Predictions of a model fitted to DFT.

[ML-RPBE] ZrNi2P2 in No. 139, (103) slab: RPBE adsorption energy of CO = -0.92 eV
[an ML model of the study of adsorption in HSE06 (starting from r2SCAN's structures)] SrLa2Se4 in No. 122, (001) slab: OH adsorption energy (HSE06) = 0.36 eV
[ML-RPBE] CeZrIn6 in No. 123, (100) slab: RPBE ΔE_ads(*H) = -0.14 eV
[ML-RPBE] MnN5Ga4 in No. 123, (110) slab: RPBE ΔE_ads(*N) = 1.54 eV
[ML-BEEF-vdW, on RPBE's structures] Ti5Au2C3 in No. 166, (01-18) slab: H adsorption energy (BEEF-vdW) = -0.79 eV
[ML-r2SCAN] Fe4Be2N in No. 141, (116) slab: E_ads(O) from r2SCAN = -1.57 eV
[ML-r2SCAN] Mn2Pd2Au in P321, (02-21) surface: E_ads(H) from r2SCAN = -0.36 eV
[ML-BEEF-vdW, on RPBE's structures] Sr3Ac4As2 in No. 15, (11-1) slab: S adsorption energy (BEEF-vdW) = -3.49 eV